- C19H13NO (No. 8), (11-1) surface, from the bulk band edges: ML-DFT-r2SCAN valence band maximum below the vacuum level 5.41 eV
- CsCuFe2Se4 (No. 37), (010) surface, from the bulk band edges: ML-r²SCAN+rVV10 valence band maximum below the vacuum level 4.09 eV
- BaYMnTe3 (No. 62), (010) surface, from the bulk band edges: ML-r²SCAN+rVV10 valence band maximum below the vacuum level 4.25 eV
- KNbS2 (No. 194), (0001) surface, from the bulk band edges: ML-DFT-HSE06 valence band maximum below the vacuum level 2.03 eV
- Sr10Al5Si3Sn2P5 (No. 4), (10-1) surface, from the bulk band edges: ML-r²SCAN+rVV10 valence band maximum below the vacuum level 3.20 eV
- HgS2O6F2 (No. 147), (0001) surface, from the bulk band edges: ML-r²SCAN+rVV10 valence band maximum below the vacuum level 8.28 eV
- UMoO6 (No. 12), (001) surface, from the bulk band edges: ML-DFT-r2SCAN valence band maximum below the vacuum level 8.73 eV
- BeSiP2 (No. 122), (001) surface, from the bulk band edges: ML-DFT-HSE06 valence band maximum below the vacuum level 6.22 eV